Surrogate-model predictions

ML-estimated HSE06 run on zinc-blende SiGe, gallium on the silicon site beside substitutional aluminum on the germanium sublattice, an ordered alloy (remark: shallow levels aren't counted) finished: 0/-1 thermodynamic level (from VBM) = 0.12 eV
estimated HSE06 run on zinc-blende GaP in F-43m, Cl on the P site paired with Si at a Ga site (remark: shallow levels aren't counted) finished: transition level above valence band (+3/+2) = 0.76 eV
ML-estimated HSE06 run on β-Ga2O3, Sc_Ga substitutional defect with an interstitial Ga atom as its nearest neighbour (remark: shallow levels aren't counted) finished: location of ε(+3/+1) above the valence band edge = 3.64 eV
estimated HSE06 run on monoclinic ZrO2, O_Zr substitution beside Ga replacing a Zr atom (remark: shallow levels aren't counted) finished: 0/-1 charge-state transition energy above the VBM = 1.68 eV